Surrogate-model predictions

ML-predicted r2SCAN+rVV10 predicts that a hexagonal NbN(101̄0)/hexagonal Zr₅Ge₃(101̄0) stack has a work of separation of 3.53 J/m².
ML-predicted r2SCAN+rVV10 gives an olivine-type BeAl₂O₄(100)/tetragonal KAgO(110) stack a work of separation of 1.44 J/m².
ML-predicted r2SCAN+rVV10 gives Pm-3n Mo3Ga(100) on P42/mnm MnF2(100) (remark: this method failed a lab check: work of separation) a work of separation of 1.52 J/m².
ML-predicted r2SCAN+rVV10 gives an orthorhombic Ru₅Si₃(110)/tetragonal HgCdTe₂(100) [zincblende (110)] stack (remark: this method failed a lab check: work of separation) a work of separation of 1.98 J/m².
ML-predicted r2SCAN+rVV10 predicts that Ta(110) on Li2SiO3(100) (lithium metasilicate structure) (remark: this method failed a lab check: a work of adhesion's change between two substrates) has a work of separation of 0.81 J/m².
ML-predicted r2SCAN+rVV10 predicts that an orthorhombic Ir₃Si₄(100)/cubic Si(100) stack (remark: this method failed a lab check: work of separation) has a work of separation of 3.48 J/m².
ML-predicted r2SCAN+rVV10 predicts that a 3C-Ag(111)/low-temperature CrI₃(0001) stack (remark: this method failed a lab check: work of separation) has a work of separation of 0.5 J/m².
ML-predicted r2SCAN+rVV10 gives a hexagonal Mg(101̄0)/monoclinic Ba₃P₁₄(010) stack (remark: this method failed a lab check: work of separation) a work of separation of 0.63 J/m².
ML-predicted r2SCAN+rVV10 gives a tetragonal Pd₄S(110)/tetragonal K₂PdCl₄(100) stack (remark: this method failed a lab check: work of separation) a work of separation of 0.88 J/m².
ML-predicted r2SCAN+rVV10 gives a bct In(101)/hexagonal V₂AlC(0001) stack a work of separation of 2.93 J/m².
ML-predicted r2SCAN+rVV10 gives a hexagonal Nb₄AlC₃(0001)/tetragonal ZnGa₂Se₄(001) stack (remark: this method failed a lab check: work of separation) a work of separation of 3.23 J/m².
ML-predicted r2SCAN+rVV10 predicts that the Pt₃Sn(111)/anti-CdI2-type Nb₂C(011̄2) interface (remark: this method has passed no lab check, and failed one on pairs that react) has a work of separation of 3.79 J/m².